Surrogate-model predictions

Within estimated HSE06, Mo on Ga's site next to interstitial Ni in β-Ga2O3 (C2/m) is found to have an energy gain upon Mo_Ga(+1) + Ni_i(+1) → Mo_Ga–Ni_i(+2) of -0.27 eV. Within ML-predicted HSE06, a nearest-neighbor pair of an O vacancy and substitutional C on the Sn sublattice in alpha-SnO (P4/nmm) is found to have a binding energy (positive if they attract) (C_Sn(0) + v_O(0) → C_Sn–v_O(0)) of 0.57 eV. In on Ga's site next to Sr on Ga's site in wurtzite GaN (P63mc) was studied in estimated HSE06, where its charge-conserving binding energy for In_Ga(0) + Sr_Ga(-1) → In_Ga–Sr_Ga(-1) equals -0.07 eV. Within estimated r2SCAN, Re in interstitial configuration with charge +2 in Al2O3 (θ-phase) is found to have a migration barrier of 1.12 eV. P on Si's site next to interstitial Co in c-Si was studied in ML-HSE06, where its binding energy for P_Si(+1) + Co_i(0) + e⁻ → P_Si–Co_i(0) equals 0.24 eV. A Cu_i interstitial beside K on the Hf site in baddeleyite-type HfO2 was studied in ML-estimated HSE06, where its E_B (neutral) equals 6 eV. Within estimated HSE06, migration of interstitial lanthanum in SiC (P63mc) (4H, charge +1) is found to have a hopping barrier for long-range diffusion of 1.92 eV. P on Hf's site next to Zn on Hf's site in HfZrO4 (Pc) (an ordered alloy) was studied in ML-predicted HSE06 (remark: shallow levels aren't counted), where its transition level for +2/+1 relative to the VBM equals 0.47 eV. One K atom in an interstitial position and substitutional Y on the Si site side by side in zircon-type HfSiO4 was studied in surrogate HSE06, where its pair binding energy (Y_Si(+1) + K_i(+1) → Y_Si–K_i(+2)) equals 0.3 eV. Within ML-estimated HSE06, As at a site normally held by Ge immediately neighbouring S at a site normally held by O in rutile GeO2 is found to have a binding energy in the neutral charge state of 0.2 eV. Within ML-HSE06, the S_O-F_i pair in bixbyite In2O3 (Ia-3) (remark: shallow levels aren't counted) is found to have a CBM-referenced depth of ε(+3/+1) of 1.56 eV. Te on N's site next to Zr on Si's site in β-Si3N4 (P63/m) was studied in surrogate HSE06, where its energy lowering upon pairing, Te_N(-1) + Zr_Si(0) → Te_N–Zr_Si(-1) equals 1.93 eV. The Ga interstitial [+1] in ZrO2 (P42/nmc) (tetragonal) was studied in ML-predicted HSE06, where its migration barrier equals 1.64 eV. In_i(+1) in ZnSe (zinc-blende) was studied in ML-estimated HSE06, where its diffusion barrier equals 0.95 eV. Within ML-estimated HSE06, the Cl_O-Re_Sc complex in cubic Sc2O3 (Ia-3) (remark: shallow levels aren't counted) is found to have a ε(0/-1) above the valence band maximum of 4.86 eV. Within surrogate HSE06, a Si_B substitution beside a C atom occupying a N site in h-BN (remark: shallow levels aren't counted) is found to have a -1/-2 level relative to the VBM of 5.05 eV.